A fitted model's guesses for materials that may not exist (not simulated directly)

According to ML-HSE06 + spin-orbit coupling, the junction between AlAsSb (37.5% Sb) and InAlAs (50% In), pseudomorphic on InP(001) (remark: this method failed a lab check) has a ΔE_v (AlAs0.625Sb0.375 relative to In0.5Al0.5As) of 0.21 eV.
According to ML-DFT-HSE06, Bi4GeS7(110) in No. 31 (from the bulk band edges) has an E_vac − E_VBM of 5.79 eV.
At the ML-r²SCAN+rVV10 with HSE06 band edges level, the monolayer SnS/Ta(100) interface (remark: this method failed a lab check) shows a Φ_Bn of 0.88 eV.
At the ML-r²SCAN+rVV10 level, amorphous ZrO2-GeO2-Ga2O3 (molar ratio 48.7:45.5:5.8) (remark: a learned potential made the glass) shows a Young's modulus E of 100 GPa.
At the ML-DFT-HSE06 level, BaNaSbTe3 in No. 2 shows an estimated E_g of 1.58 eV.
According to ML-r²SCAN+rVV10, ScTaSi2O8(100) in No. 119 has an E_vac − E_VBM of 7.81 eV.
According to ML-r²SCAN+rVV10, orthorhombic FeP2(001) covered by hcp Er(0001), lattice match 2 (remark: this method failed a lab check) has a W_sep of 4.11 J m⁻².
According to ML-DFT-HSE06, C11H12ClNO4(100) in No. 2 (from the bulk band edges) has an E_vac − E_VBM of 6.13 eV.
At the ML-r²SCAN with HSE06 band edges level, H-terminated diamond(111) covered by PdIn (remark: this method failed a lab check) shows a Φ_Bn of 4.78 eV.
At the ML-DFT-HSE06 level, Ge on As's site in LiBaAs in P-6m2 (remark: further charges may be stable) shows a trap level E_t − E_v (0/+1) of 0.17 eV.
At the ML-DFT-r2SCAN level, AlGaAs2(110) covered by WIr shows an energy per unit interface area of 1.22 J m⁻².
According to ML-DFT-HSE06, AlGa2GeTe4AsAu2 in No. 1 has an estimated E_g of 0.83 eV.
According to ML-DFT-r2SCAN, MgPd2La2 in P4/mbm has an estimated E_g of 0.00 eV.
According to ML-r²SCAN+rVV10, C14Cs13Cl3O3 in No. 9 has a hole effective mass of 11.5 mₑ.
According to ML-DFT-r2SCAN, Y2Nb3CoWO12 in P21/c has an optical permittivity ε_opt of 7.50.
According to ML-RPBE, Rh2Ti3Te7In(11-1) in No. 8 has a RPBE adsorption energy of CO of -1.29 eV.
At the ML-DFT-r2SCAN level, FeBi4O9 in No. 13 shows a static k value of 30.8.
At the ML-DFT-r2SCAN level, Sr2Ca4Nb6O21 in No. 88 shows an electron effective mass m* of 3.6 mₑ.
At the ML-DFT-r2SCAN level, Nb4SC3 in No. 194 shows an electron-phonon resistivity at 300 K of 50 uOhm cm.
At the ML-DFT-r2SCAN level, the neutral point defect Va_{Cu} in Cu3Te2S in No. 63 (at the Cu-rich extreme) shows a ΔE_f of 0.51 eV.
According to ML-GW (G₀W₀@r²SCAN), K2O in R-3m has an estimated E_g of 3.72 eV.
According to ML-r²SCAN+rVV10 with HSE06 band edges, the cubic Rb2Se(111)/InSe(0001) (P6_3/mmc) interface has a ΔE_v (Rb2Se relative to InSe) of 1.14 eV.
According to ML-DFT-r2SCAN, Co63Ti20Fe13B4 glass (remark: a learned potential made the glass; the modulus is about 15% above a fully relaxed glass's) has a Young's modulus E of 149 GPa.
At the ML-DFT-r2SCAN level, HoRh6GaSi3 in P2/m (remark: 4f levels left out) shows an estimated E_g of 0.00 eV.
At the ML-r²SCAN+rVV10 with HSE06 band edges level, the cubic Cs2TeCl6(100)/tetragonal InGaP2(100) [zincblende (110)] interface shows a ΔE_v (Cs2TeCl6 relative to InGaP2) of -1.77 eV.
According to ML-r²SCAN with HSE06 band edges, GaP(110) covered by TaNi3 (remark: this method failed a lab check) has a Φ_Bn of 1.21 eV.
According to ML-DFT-HSE06, Sr2Ni3PtSb4 in No. 115 has an estimated E_g of 0.00 eV.
According to ML-DFT-r2SCAN, YbCuGa3(101) in No. 12 has a surface energy per unit area of 1.06 J m⁻².
At the ML-r²SCAN+rVV10 level, amorphous SnO2-ZnO-Ga2O3 (molar ratio 84.7:13.3:2) (remark: a learned potential made the glass) shows a formation energy per atom (E_form) of -1.73 eV/atom.
At the ML-r²SCAN with hybrid band edges level, a film of Zn0.7Y0.3O1.15 on 4H-SiC (remark: a learned potential made the glass; this method failed a lab check) shows an electron injection barrier of -1.35 eV.
According to ML-r²SCAN with HSE06 band edges, β-Ga2O3(001) covered by TiIr (remark: this method failed a lab check) has a Φ_Bn of 0.01 eV.
At the ML-DFT-HSE06 level, Cs3KPt2Br12 in P212121 shows an optical permittivity ε_opt of 3.63.